ML-r2SCAN meta-GGA predicts that NdMg14Ir2 [C2] has a G-modulus of 30 GPa. ML-GGA-PBEsol predicts that TiFe$_2$CoN$_2$ [P6$_3$/mmc] has a G-modulus of 117 GPa. ML-r2SCAN meta-GGA predicts that Ni$_4$Zn$_3$Al [P4/mmm] has a G-modulus of 66 GPa. ML-r2SCAN+U gives VZn$_2$In$_3$Mo$_2$F$_{15}$ [Pmm2] a G-modulus of 12 GPa. ML-r2SCAN meta-GGA gives Zr$_2$Ag [Cmcm] a G-modulus of 36 GPa. ML-r2SCAN meta-GGA predicts that SmTaO$_4$ (samarium tantalate) [I4$_1$/amd] has a G-modulus of 42 GPa. ML-r2SCAN meta-GGA predicts that BaGa$_2$Sn$_4$ [Cmmm] has a G-modulus of 17 GPa. ML-r2SCAN meta-GGA predicts that Ge$_4$Si$_5$S$_{18}$ [C2] has a G-modulus of 17 GPa. ML-r2SCAN meta-GGA gives Mg$_3$HfZn$_4$ [I4/mmm] a G-modulus of 40 GPa. ML-r2SCAN meta-GGA gives CuV$_2$O$_4$ [Fd-3m] a G-modulus of 52 GPa. ML-r2SCAN+rVV10 predicts that Rb2MgSiS4 [I-42m] has a G-modulus of 17 GPa. ML-r2SCAN meta-GGA gives Sr$_3$NiS$_4$ [R-3c] a G-modulus of 33 GPa. ML-r2SCAN meta-GGA predicts that YMg$_{11}$Hg$_{24}$ [P2] has a G-modulus of 12 GPa. ML-r2SCAN meta-GGA gives Ni8Zn3Si13 [F-43m] a G-modulus of 66 GPa. ML-r2SCAN meta-GGA predicts that ScIr$_2$B$_2$ [Fddd] has a G-modulus of 47 GPa. ML-r2SCAN meta-GGA predicts that ScBe$_2$AlFe$_4$ [Cmce] has a G-modulus of 66 GPa.